Surrogate-model predictions

compound & functional & remark & work of separation [J m-2] \\
\hline
rhombohedral BiAlO3(11-20) on cubic HfPdSn(110) & estimated r2SCAN+rVV10 & - & 2.41 \\
cubic Sc3InN(100) on monoclinic TiO(20-1) & estimated r2SCAN+rVV10 & - & 1.78 \\
Au(001) on PtCoO2(11−20) (delafossite structure) & estimated r2SCAN+rVV10 & this method has passed no lab check, and failed one on pairs that react & 1.88 \\
orthorhombic FeAl6(001) on cubic HfC(100) & estimated r2SCAN+rVV10 & - & 2.33 \\
Os(0001) on Ca-ended CaZrO3(010) (orthorhombic perovskite structure) & estimated r2SCAN+rVV10 & this method failed a lab check: a work of adhesion's change between two substrates & 1.27 \\
orthorhombic Mo2C(111) on tetragonal TaP(101) & estimated r2SCAN+rVV10 & - & 3.82 \\
tetragonal BaMoO4(001) on cubic SrO(100) & estimated r2SCAN+rVV10 & - & 0.49 \\
R-3m Ti5Al2C3(0001) on Cmcm BaCu4S3(010) & estimated r2SCAN+rVV10 & this method failed a lab check: work of separation & 2.82 \\